Rough figures, taken from calculations and perturbed at random

With approximate HSE, we obtain for N migration by the interstitial mechanism in WS2 [P63/mmc] (bulk 2H, charge -1) a migration barrier in the (0 0 1) plane of 2.67 eV. With approximate r²SCAN, we obtain for diffusion of interstitial vanadium in GaSb (gallium antimonide) (q=+2, unpaired electrons: 3) a 3D migration barrier of 1.43 eV. With approximate r²SCAN, we obtain for diffusion of Se-site N via Se vacancies in bulk 2H-tungsten diselenide (q=-1) a migration barrier in the (0 0 1) plane of 2.8 eV. With approximate r²SCAN, we obtain for diffusion of interstitial Ge in AlN (aluminum nitride) (q=0) a migration barrier in the (0 0 1) plane of 1.13 eV. Calculations on diffusion of interstitial Be in Si (silicon) (q=+2) with approximate r²SCAN (remark: The lowest form's or the saddle's largest moves, in the smaller cell and then in HSE06, add up to over 0.8 Å, so HSE06's value is less sure) yield a 3D migration barrier of 0.01 eV. Calculations on diffusion of interstitial vanadium in 4H-silicon carbide (q=+2, unpaired electrons: 3) with approximate HSE yield a migration barrier in the (0 0 1) plane of 3.2 eV. Calculations on diffusion of interstitial O in Mo (molybdenum) with approximate r²SCAN yield a 3D migration barrier of 0.13 eV. With approximate r²SCAN, we obtain for Sn migration by the vacancy mechanism in ZnSe [F-43m] (zinc-blende, on Zn's site, paired with a vacancy of Zn, charge 0) a 3D migration barrier of 1.28 eV. Calculations on diffusion of interstitial Ga in garnet YAG (q=+1) with approximate r²SCAN yield a 3D migration barrier of 0.95 eV. Calculations on Si migration by the vacancy mechanism in GeO2 [P42/mnm] (rutile, on Ge's site, paired with a vacancy of Ge, charge -4) with approximate HSE yield a ΔE_m ([0 0 1] direction) of 2.75 eV. Calculations on diffusion of interstitial Cl in MgO (magnesium oxide) (q=-1) with approximate HSE yield a 3D migration barrier of 1.17 eV. Calculations on diffusion of interstitial Hf in tetragonal STO (q=+4) with approximate r²SCAN yield a 3D migration barrier of 3.2 eV. Calculations on diffusion of interstitial W in zircon-type hafnium silicate (q=+6) with approximate HSE yield a ΔE_m ([0 0 1] direction) of 1.32 eV. With approximate r²SCAN, we obtain for diffusion of Cd-site Cu via Cd vacancies in CdTe (cadmium telluride) (q=-2, unpaired electrons: 1) a 3D migration barrier of 0.93 eV. Calculations on Fe migration by the interstitial mechanism in Si2N2O [Cmc21] (orthorhombic, charge 0, unpaired electrons: 2) with approximate r²SCAN yield a ΔE_m ([0 0 1] direction) of 0.89 eV.